Values estimated by a neural network (not simulated directly).

YGaOS2 (space group Pbcm, #57) by ML-r2SCAN meta-GGA => isochoric specific heat at 298 K 0.451 J/(g K)
Li2Zr2Rh2TlBi (space group I-42d, #122) by ML-r2SCAN meta-GGA => isochoric specific heat at 298 K 0.223 J/(g K)
Ba2GaSeS2 (space group P21/m, #11) by ML-r²SCAN+rVV10 => isochoric specific heat at 298 K 0.293 J/(g K)
MgBr2 (space group P-3m1, #164) by ML-r²SCAN+rVV10 => isochoric specific heat at 298 K 0.388 J/(g K)
MgLaGaO4 (space group P212121, #19) by ML-r2SCAN meta-GGA => isochoric specific heat at 298 K 0.460 J/(g K)
GeGa3Se4 (space group P63mc, #186) by ML-r²SCAN+rVV10 => isochoric specific heat at 298 K 0.313 J/(g K)
Sr8Nb3Zn2Ag5Au6 (space group I-42m, #121) by ML-r2SCAN meta-GGA => isochoric specific heat at 298 K 0.208 J/(g K)
YGdO3 (space group P-1, #2) by ML-r²SCAN+U => isochoric specific heat at 298 K 0.347 J/(g K)
HgGa2Se4 (space group I-4, #82) by ML-r²SCAN+rVV10 => isochoric specific heat at 298 K 0.253 J/(g K)
BaSrCdSb2 (space group C2/c, #15) by ML-r²SCAN+rVV10 => isochoric specific heat at 298 K 0.210 J/(g K)
Cd3Al2Si3S12 (space group P21, #4) by ML-r2SCAN meta-GGA => isochoric specific heat at 298 K 0.491 J/(g K)
Nb2V4O15 (space group C2, #5) by ML-r2SCAN meta-GGA => isochoric specific heat at 298 K 0.601 J/(g K)
GaSn3IrPt (space group I4/mcm, #140) by ML-r2SCAN meta-GGA => isochoric specific heat at 298 K 0.178 J/(g K)
AgHg2ScTe4 (space group Cmcm, #63) by ML-r²SCAN+rVV10 => isochoric specific heat at 298 K 0.182 J/(g K)
Rb4OCl2 (space group I4122, #98) by ML-r²SCAN+rVV10 => isochoric specific heat at 298 K 0.394 J/(g K)
Tb2Cu(SeO4)2(TeO3)2 (space group P-1) by ML-r2SCAN meta-GGA => isochoric specific heat at 298 K 0.384 J/(g K)
MgTl3B2Se4S2 (space group P21/m, #11) by ML-r²SCAN+rVV10 => isochoric specific heat at 298 K 0.248 J/(g K)
La2Si2BPBr18 (space group P-1, #2) by ML-r²SCAN+rVV10 => isochoric specific heat at 298 K 0.307 J/(g K)
CrNi3Pt2 (space group P6422) by ML-r2SCAN meta-GGA => isochoric specific heat at 298 K 0.225 J/(g K)
NbSb3O10 (space group Pa-3, #205) by ML-r2SCAN meta-GGA => isochoric specific heat at 298 K 0.411 J/(g K)
LiNi3B2 (space group P6422, #181) by ML-r2SCAN meta-GGA => isochoric specific heat at 298 K 0.558 J/(g K)
CoSi2SnTe3S6 (space group P1, #1) by ML-r²SCAN+rVV10 => isochoric specific heat at 298 K 0.364 J/(g K)
MgPo(BO3)2 (space group R-3, #148) by ML-r2SCAN meta-GGA => isochoric specific heat at 298 K 0.451 J/(g K)
BiBr3 (space group P-31m) by ML-r²SCAN+rVV10 => isochoric specific heat at 298 K 0.217 J/(g K)